All results below come from a machine-learned surrogate that estimates what the named method would give; none is a calculation or measurement. Some random noise has been added.

Within ML-r2SCAN+rVV10, the relaxed work of adhesion for Pd(111) deposited over 6.6 F atoms per square nanometre on tetragonal zirconia-type ZrO2(101) (remark: this method failed a lab check: a work of adhesion's change between two substrates) comes to 1.5 J/m2.
We consider the Ru_i defect as a nearest neighbour of an extra Ti atom between lattice sites in HfO2 (Pca21), for which the ML-HSE06 binding energy (drop in energy from two distant neutral defects to one neutral pair) is 1.01 eV.
For the C-on-Si substitution in the first coordination shell of Cd on the Si sublattice in SiGe, ordered as zinc blende (the real alloy is random), ML-HSE06 gives the binding energy (cost of moving the two defects far apart, all species neutral) as 0.36 eV.
In ML-HSE06, the defect binding energy (pair and separate parts all uncharged, positive means bound) associated with AlN (P63mc) with Mo at an interstitial site sitting right next to an extra Ti atom between lattice sites is about 2.36 eV.
The ML-HSE06 number for the defect-pair binding energy (all species neutral, positive for attraction) of the vanadium interstitial and substitutional Ag on the Si site on neighbouring sites in SiGe (F-43m) is 1.98 eV.
The ML-HSE06 number for the cluster binding energy (isolated neutral vacancy and dopants minus the neutral cluster) of the AsC3V complex in Si is 3.57 eV.
Evaluating the segregation energy (energy change on moving the dopant from inside the semiconductor to its most stable interface site) for the Sc5Si3/Si(111) interface with an extra Na atom between lattice sites (remark: an idealized interface) with ML-r2SCAN gives -0.9 eV.
Method: ML-r2SCAN; property: relaxed film-substrate work of separation; structure: Al-ended 211 MAX-type Nb2AlC(0001) covered first with H impurities at 9.4e14 cm⁻² and then with Cu(111) (remark: not checked against measurements); value: about 1.74 J/m2.
Property: relaxed work of separation (impurity left on the energetically preferred surface); system: the Au(001)/α-MoB-type WB(112) interface after the addition of 2.6 Mg atoms per square nanometre (remark: this method has passed no lab check, and failed one on pairs that react); ML-r2SCAN+rVV10 value: 2.5 J/m².
